At the ML-r2SCAN+rVV10 level, C7H15BrN2O (#4) shows a mean electron effective mass of 4 m_e. At the ML-r2SCAN+rVV10 level, NaLiMgS2 (P3m1) shows a mean electron effective mass of 0.3 m_e. At the ML-r2SCAN+rVV10 level, Cs2NaVS4 (#11) shows a mean electron effective mass of 2.7 m_e. According to ML-r2SCAN+U, MgNi3O7 (R-3) has a mean electron effective mass of 2.0 m_e. According to ML-r2SCAN+U, Sr2MnTaO6 (#12) has a mean electron effective mass of 0.8 m_e. According to ML-r2SCAN+rVV10, Ge4TeO3 (#2) has a mean electron effective mass of 0.5 m_e. At the ML-r2SCAN+rVV10 level, ZnY4N2Te4O8F12 (#14) shows a mean electron effective mass of 7 m_e. At the ML-DFT-r2SCAN level, Ba4SrCa3Ti8O24 (R3m) shows a mean electron effective mass of 1.1 m_e. At the ML-DFT-r2SCAN level, LaInSe3 (#11) shows a mean electron effective mass of 0.5 m_e. At the ML-r2SCAN+rVV10 level, K4Sr8Nb5V7O36 (#119) shows a mean electron effective mass of 0.8 m_e. At the ML-r2SCAN+rVV10 level, C4H4N6O2 (P21/c) shows a mean electron effective mass of 5 m_e. According to ML-DFT-r2SCAN, TlTiAsO6 (P2/m) has a mean electron effective mass of 0.4 m_e. At the ML-DFT-r2SCAN level, RbBiS3 (#14) shows a mean electron effective mass of 0.9 m_e. At the ML-r2SCAN+rVV10 level, Si12H28Br6AlO6 (P-1) shows a mean electron effective mass of 4 m_e. According to ML-r2SCAN+rVV10, C12H16Cl2N3Se (P-1) has a mean electron effective mass of 7 m_e. At the ML-r2SCAN+U level, K3Ni2IO9 (#194) shows a mean electron effective mass of 5 m_e. According to ML-DFT-r2SCAN, RbMg3ZnAs2P (#156) has a mean electron effective mass of 0.27 m_e. According to ML-DFT-r2SCAN, RaSrTe3S3 (#113) has a mean electron effective mass of 0.5 m_e. At the ML-DFT-r2SCAN level, Ca2TiO4 (Imma) shows a mean electron effective mass of 1.8 m_e. At the ML-r2SCAN+rVV10 level, C12H12Y2O2 (#111) shows a mean electron effective mass of 2.3 m_e. At the ML-r2SCAN+rVV10 level, Cs2TiP2 (#72) shows a mean electron effective mass of 1.3 m_e. According to ML-r2SCAN+rVV10, Cs3Sb2Br6Cl3 (#164) has a mean electron effective mass of 0.4 m_e. According to ML-r2SCAN+rVV10, C7H15Cl3O6 (P1) has a mean electron effective mass of 7 m_e. According to ML-DFT-r2SCAN, Sn2Sb2Te4S (#36) has a mean electron effective mass of 0.22 m_e.